Machine-learning estimates, not calculations

{"compound": "Pd13Te3(111) grown on Ta5N6(0001)", "method": "estimated r2SCAN+rVV10", "work of separation (WoS) [J/m2]": 3.3}
{"compound": "Ag3Sn(100) grown on NbAs(101)", "method": "estimated r2SCAN+rVV10", "work of separation (WoS) [J/m2]": 1.9}
{"compound": "NbAu2(11-20) grown on SmRh(110)", "method": "estimated r2SCAN+rVV10", "work of separation (WoS) [J/m2]": 3.3}
{"compound": "Cu(100) grown on WC(11-20)", "method": "estimated r2SCAN+rVV10", "work of separation (WoS) [J/m2]": 3.6}
{"compound": "CaZn2P2(0001) grown on MgMoN2(10-10)", "method": "estimated r2SCAN+rVV10", "work of separation (WoS) [J/m2]": 1.3}
{"compound": "Mg(10-10) grown on ZrSi(010)", "method": "estimated r2SCAN+rVV10", "work of separation (WoS) [J/m2]": 1.9}
{"compound": "RbHoO2(0001) grown on MgGeP2(100)", "method": "estimated r2SCAN+rVV10", "work of separation (WoS) [J/m2]": 0.4}
{"compound": "Ag2BaGeS4(110) grown on cubic ZrO2(111)", "method": "estimated r2SCAN+rVV10", "work of separation (WoS) [J/m2]": 0.5}
{"compound": "film of Ni(001) on monazite-type LaPO4(010)", "method": "estimated r2SCAN+rVV10", "remark": "this method failed a lab check: a work of adhesion's change between two substrates", "interfacial cleavage energy [J/m2]": 0.8}
{"compound": "hexagonal NbN(10-10) grown on SrZn2As2(10-11)", "method": "estimated r2SCAN+rVV10", "remark": "this method failed a lab check: work of separation", "work of separation (WoS) [J/m2]": 0.8}
{"compound": "NiB(010) grown on AlB2(10-12)", "method": "estimated r2SCAN+rVV10", "work of separation (WoS) [J/m2]": 3.1}
{"compound": "Pm-3n V3Ge(110) on Ibam Ba2ZnSb2(010)", "method": "estimated r2SCAN+rVV10", "remark": "this method failed a lab check: work of separation", "work of separation (WoS) [J/m2]": 1.7}
{"compound": "P-6m2 ZrTe(10-10) on R-3m Bi2Te3(0001)", "method": "estimated r2SCAN+rVV10", "remark": "this method failed a lab check: work of separation", "work of separation (WoS) [J/m2]": 0.3}
{"compound": "Fd-3m HfW2(110) on R-3c NdAlO3(10-14)", "method": "estimated r2SCAN+rVV10", "remark": "this method failed a lab check: work of separation", "work of separation (WoS) [J/m2]": 2.7}
{"compound": "Cmcm CaAg(010) on Fm-3m PbTe(100)", "method": "estimated r2SCAN+rVV10", "remark": "this method failed a lab check: work of separation", "work of separation (WoS) [J/m2]": 1}
{"compound": "Ca(111) on Mo2C(101) (ζ-Fe2N structure)", "method": "estimated r2SCAN+rVV10", "remark": "this method has passed no lab check, and failed one on pairs that react", "interfacial cleavage energy [J/m2]": 2.4}
{"compound": "LaB6(111) grown on ThIr5(0001)", "method": "estimated r2SCAN+rVV10", "work of separation (WoS) [J/m2]": 3.7}
{"compound": "film of Ir(111) on zircon-type HfSiO4(100)", "method": "estimated r2SCAN+rVV10", "remark": "this method failed a lab check: a work of adhesion's change between two substrates", "interfacial cleavage energy [J/m2]": 1.4}
{"compound": "Ti5Se4(100) grown on Rb2Se(110)", "method": "estimated r2SCAN+rVV10", "remark": "this method failed a lab check: work of separation", "work of separation (WoS) [J/m2]": 0.6}
{"compound": "film of Sr(111) on N-ended antiperovskite-type Ti3AlN(111)", "method": "estimated r2SCAN+rVV10", "remark": "this method has passed no lab check, and failed one on pairs that react", "interfacial cleavage energy [J/m2]": 1.8}
{"compound": "P-3m1 SrMg2Sb2(0001) on P63mc BeO(0001)B", "method": "estimated r2SCAN+rVV10", "work of separation (WoS) [J/m2]": 1.1}
{"compound": "TiAlN2(001) [rock salt (100)] grown on Ta2B(001)", "method": "estimated r2SCAN+rVV10", "work of separation (WoS) [J/m2]": 4.1}
{"compound": "film of Cu(001) on C40-type TaSi2(11−21)", "method": "estimated r2SCAN+rVV10", "remark": "this method has passed no lab check, and failed one on pairs that react", "interfacial cleavage energy [J/m2]": 3.2}
{"compound": "Cu3Al(100) grown on Ti6O(0001)", "method": "estimated r2SCAN+rVV10", "work of separation (WoS) [J/m2]": 4}
{"compound": "Si(100) grown on Ce2N2Se(01-11)", "method": "estimated r2SCAN+rVV10", "work of separation (WoS) [J/m2]": 1.9}
{"compound": "rhombohedral InSe(0001) grown on Na2Se(111)", "method": "estimated r2SCAN+rVV10", "work of separation (WoS) [J/m2]": 0.2}
{"compound": "Pm-3n Mo3Ge(110) on F-43m ZnSe(110)", "method": "estimated r2SCAN+rVV10", "remark": "this method failed a lab check: work of separation", "work of separation (WoS) [J/m2]": 2.2}
{"compound": "P42/mnm V8N(100) on P4/nmm PaAs2(001)", "method": "estimated r2SCAN+rVV10", "work of separation (WoS) [J/m2]": 3.6}
{"compound": "R-3m NaInS2(10-14) on R-3 BiI3(01-12)", "method": "estimated r2SCAN+rVV10", "work of separation (WoS) [J/m2]": 0.3}
{"compound": "P63/mmc Er(10-11) on P2/c MgWO4(010)", "method": "estimated r2SCAN+rVV10", "remark": "this method failed a lab check: work of separation", "work of separation (WoS) [J/m2]": 2.2}
{"compound": "BaMg2Sb2(0001) grown on PbF2(111)", "method": "estimated r2SCAN+rVV10", "work of separation (WoS) [J/m2]": 0.9}
{"compound": "CuAu3(110) grown on Zr3Te(110)", "method": "estimated r2SCAN+rVV10", "work of separation (WoS) [J/m2]": 4.3}